ML-r2SCAN+rVV10 gives CaMnBr4 [Cmmm, orthorhombic] a formation energy with spin-orbit coupling of -1.8 eV/atom.
ML-DFT (r2SCAN) predicts that LuRh2O4 [Fd-3m, cubic] has a magnetic moment of 0.02 μB per atom.
ML-DFT (r2SCAN) gives Ca3Zn10Ag3 [Pm-3m, cubic] a hydrostatic bulk modulus of 65 GPa.
ML-DFT (r2SCAN) predicts that SrIn3Al2 [Cmcm, orthorhombic] has a lowest plasmon of 12 eV.
ML-DFT (r2SCAN) gives ZrCu8In3 [R3m, rhombohedral] a mean interband ε2 from 800 to 2500 nm of 63.
ML-DFT (r2SCAN) predicts that La4RhAl12 [Im-3m, cubic] has a density of 4.5 g/cm³.
ML-r2SCAN+rVV10 predicts that Cs2TlCu2Br6 [C2/m, monoclinic] has a spin polarisation at Fermi level of -69 %.
ML-r2SCAN+U shifted to the HSE06 gap gives Ca2La8Mn5Zr5O30 [P-1] a predicted onset above band gap of 0.11 eV.